Machine-learning estimates, not calculations

* NiAl(111) covered by LaZn₅(0001): ML-estimated r²SCAN+rVV10 work of separation W_sep 3.23 J m⁻²
* Pm-3m HoTl(110) on C2/c Cu6Sn5(001): ML-estimated r²SCAN+rVV10 work of separation W_sep 2.27 J m⁻²
* KMgF₃(100) covered by CoGa₃(001): ML-estimated r²SCAN+rVV10 (remark: this method failed a lab check: work of separation) work of separation W_sep 0.47 J m⁻²
* Mo₂B(001) covered by SrNbO₃(100): ML-estimated r²SCAN+rVV10 work of separation W_sep 2.54 J m⁻²
* RbSmSe₂(101̄4) covered by La₂O₂Te(103): ML-estimated r²SCAN+rVV10 work of separation W_sep 0.91 J m⁻²
* NaYS₂(101̄4) covered by TaN(101̄0) [P6̄m2]: ML-estimated r²SCAN+rVV10 (remark: this method failed a lab check: work of separation) work of separation W_sep 0.46 J m⁻²
* cubic C(111) covered by HoTe(100): ML-estimated r²SCAN+rVV10 (remark: this method failed a lab check: work of separation) work of separation W_sep 2.49 J m⁻²
* trigonal SiO₂(101̄0) covered by NiB(110): ML-estimated r²SCAN+rVV10 (remark: this method failed a lab check: work of separation) work of separation W_sep 1.96 J m⁻²
* YSe(100) covered by YCo₅(0001): ML-estimated r²SCAN+rVV10 work of separation W_sep 2.46 J m⁻²
* W₅Si₃(101) with an Y(0001) overlayer: ML-estimated r²SCAN+rVV10 (remark: this method has passed no lab check, and failed one on pairs that react) work of separation W_sep 3.55 J m⁻²
* Nb₂C(011̄2) with a Ca(111) overlayer: ML-estimated r²SCAN+rVV10 (remark: this method has passed no lab check, and failed one on pairs that react) work of separation W_sep 2.04 J m⁻²
* K₂PtCl₆(100) covered by ZrN(100): ML-estimated r²SCAN+rVV10 (remark: this method failed a lab check: work of separation) work of separation W_sep 0.79 J m⁻²
* YPO₄(110) covered by V₂AlC(0001): ML-estimated r²SCAN+rVV10 (remark: this method failed a lab check: work of separation) work of separation W_sep 1.7 J m⁻²
* F-43m BN(100) on F-43m BeS(110): ML-estimated r²SCAN+rVV10 work of separation W_sep 0.96 J m⁻²
* P6/mmm NbAu2(10-11) on P4/nmm PbBrF(001): ML-estimated r²SCAN+rVV10 (remark: this method failed a lab check: work of separation) work of separation W_sep 0.7 J m⁻²
* P63/mmc NbSe2(0001) on P6/mmm MgB2(10-11): ML-estimated r²SCAN+rVV10 work of separation W_sep 1.2 J m⁻²
* cubic CuI(100) covered by FePd(001): ML-estimated r²SCAN+rVV10 (remark: this method failed a lab check: work of separation) work of separation W_sep 1.88 J m⁻²
* Cs₂ZrCl₆(111) covered by Cu₃PSe₄(010): ML-estimated r²SCAN+rVV10 work of separation W_sep 0.23 J m⁻²
* Sb(0001) covered by Co₂AlSi₂(0001): ML-estimated r²SCAN+rVV10 work of separation W_sep 0.68 J m⁻²
* P21/c MoO2(10-1) on P63/mmc Cr2AlC(0001): ML-estimated r²SCAN+rVV10 work of separation W_sep 3.58 J m⁻²
* Sr₃GeO(100) covered by ZrTe₃(001): ML-estimated r²SCAN+rVV10 (remark: this method failed a lab check: work of separation) work of separation W_sep 1.14 J m⁻²
* WN(101̄0) covered by Y₂C₃(100): ML-estimated r²SCAN+rVV10 work of separation W_sep 2.12 J m⁻²
* Fm-3m TbTe(100) on Cmcm CrB(111): ML-estimated r²SCAN+rVV10 work of separation W_sep 1.77 J m⁻²
* Ge₂Sb₂Te₅(0001) covered by δ-NbN(100): ML-estimated r²SCAN+rVV10 (remark: this method failed a lab check: work of separation) work of separation W_sep 0.82 J m⁻²